{"compound": "Ge3 N2 Sr9", "space_group": "P-3m1, no. 164", "method": "ML-r2SCAN", "average linear thermal expansion coefficient at 300 K [10⁻⁶/K]": 15.3}
{"compound": "a-Ge19Sb5Te76 (at.%)", "method": "ML-r²SCAN+rVV10", "remark": "a learned potential made the glass", "E-modulus [GPa]": 19.9}
{"compound": "B2 Ba1 Se6", "space_group": "Cmce, no. 64", "system": "phosphorus substitutional on selenium", "method": "ML-HSE06", "remark": "further charges may be stable", "(+/0) donor level above the valence band [eV]": 0.82}
{"compound": "crystalline CaZrN2/a-HfO2", "method": "ML-r2SCAN", "remark": "a learned potential made the glass", "unrelaxed work of separation [J/m2]": 2.19}
{"compound": "amorphous Si97Sc3 oxide", "method": "ML-HSE06", "remark": "a learned potential made the glass", "predicted E_g including tail states [eV]": 6.26}
{"compound": "V(110)/FeB-type TiSi(110) interface", "method": "ML-r²SCAN+rVV10", "remark": "this method failed a lab check", "work of interfacial separation per unit area [J/m2]": 3.99}
{"compound": "Ba1 Bi1 Ti6", "space_group": "Pm-3, no. 200", "system": "(111) face", "method": "ML-r2SCAN", "work function [eV]": 2.89}
{"compound": "Ga1 Pd6 Si1 Sn4", "space_group": "P2_1/c, no. 14", "system": "(10-1) face", "method": "ML-RPBE", "RPBE adsorption energy of C [eV]": 3.74}
{"compound": "Ge2 Se12 Ti3 Y2", "space_group": "I4_1/acd, no. 142", "method": "ML-r²SCAN+U", "bulk modulus K [GPa]": 45.6}
{"compound": "amorphous B73H12N6Si9 at 2.345 g/cm³", "method": "ML-r²SCAN+rVV10", "remark": "a learned potential made the glass", "E-modulus [GPa]": 264}
{"compound": "Ti(0001)/rhombohedral trifluoride-type AlF3(11−20) interface", "method": "ML-r²SCAN+rVV10 with HSE06 band edges", "electron barrier height [eV]": 3.15}
{"compound": "Cu1 La2 Mg6", "space_group": "P4/mmm, no. 123", "method": "ML-PBEsol", "formation energy [eV atom⁻¹]": -0.08}
{"compound": "Al2 Ga16 P1 Sb2", "space_group": "Pnma, no. 62", "system": "(100) face", "method": "ML-r²SCAN+rVV10", "work function [eV]": 4.42}
{"compound": "Mo2 O7 W1", "space_group": "P4/mbm, no. 127", "system": "(201) face", "method": "ML-RPBE", "RPBE adsorption energy of O [eV]": -0.36}
{"compound": "LaTiSbO6", "space_group": "Pna21", "system": "O migration by the vacancy mechanism, charge: -2, path: the easiest", "method": "ML-HSE06 on a learned potential's paths", "diffusion energy barrier [eV]": 0.76}
{"compound": "Ho1 In1 Mg1", "space_group": "P-62m, no. 189", "system": "(10-11) face", "method": "ML-r2SCAN", "work function [eV]": 3.61}
{"compound": "Ca2 Cl5 In1", "space_group": "P2_1/c, no. 14", "method": "ML-r2SCAN", "ion-clamped dielectric constant (r²SCAN)": 3.42}
{"compound": "KYS2(10-14) (R-3m) on top of CaZn2As2(10-11) (P-3m1), coincidence cell 3", "method": "ML-r²SCAN+rVV10 with HSE06 band edges", "valence band offset E_v(film) − E_v(substrate) [eV]": -2.29}
{"compound": "a-C13H27Si60 (mass density 2.368 g cm⁻³)", "method": "ML-r²SCAN+rVV10", "remark": "a learned potential made the glass", "per-atom formation energy [eV atom⁻¹]": 0.20}
{"compound": "Be1 F4 K1 Na1", "space_group": "P2_1/m, no. 11", "method": "ML-r2SCAN", "CBM effective mass [m_e]": 0.62}
{"compound": "Si2Ni3SnMoW2O18", "space_group": "P-1", "system": "(010) surface", "method": "ML-r²SCAN+U", "surface formation energy [J/m2]": 0.74}
{"compound": "As1 Ge2 P3 Zn2", "space_group": "C2, no. 5", "system": "silicon substitutional on arsenic, in the growth environment that most promotes this defect", "method": "ML-r²SCAN with HSE06 band edges", "remark": "further charges may be stable", "formation energy with the Fermi level at midgap [eV]": 0.98}
{"compound": "La7 Mo6 O30 Sc1", "space_group": "R-3, no. 148", "method": "ML-r²SCAN+U", "bulk modulus K [GPa]": 122}
{"compound": "Ag7 S6 Ta1", "space_group": "Pc, no. 7", "system": "molybdenum substitutional on tantalum", "method": "ML-DD-RSH-CAM", "remark": "further charges may be stable", "(+/0) donor level above the valence band [eV]": 0.86}